# Predictions of a model fitted to DFT for real and hypothetical materials

crystal & space group & functional & plasmonic figure of merit −ε′/ε″ at 633 nm \\
\hline
Zr3Ti4In6Ga3Co6 & Cmmm & ML-r²SCAN & 0.00 \\